## orthorhombic Sr₃Zn₅ in Cmcm
ML-r²SCAN results
fraction of incident sunlight absorbed by an opaque specimen: 33.0 %

## hexagonal Ba₂Sr₃Ag₇Pt₅ in P6̄m2
ML-r²SCAN results
fraction of incident sunlight absorbed by an opaque specimen: 49.2 %

## monoclinic PtInAs₃ in C2/m
ML-r²SCAN results
fraction of incident sunlight absorbed by an opaque specimen: 51.1 %

## tetragonal LaPt₂InSi in P4/nmm
ML-r²SCAN results
fraction of incident sunlight absorbed by an opaque specimen: 41.8 %

## trigonal Ba₁₁La₂Fe₈Cu₅O₃₈ in P3̄m1
ML-r2SCAN+U results
fraction of incident sunlight absorbed by an opaque specimen: 71.4 %

## orthorhombic Ca₅Fe₆Sn₄Sb₁₀ in Cmc2₁
ML-r²SCAN results
fraction of incident sunlight absorbed by an opaque specimen: 48.8 %

## orthorhombic CrSnPtSeO₈ in Cmmm
ML-r²SCAN results
fraction of incident sunlight absorbed by an opaque specimen: 79.0 %

## monoclinic HfPdPtFe in Pm
ML-r²SCAN results
fraction of incident sunlight absorbed by an opaque specimen: 46.2 %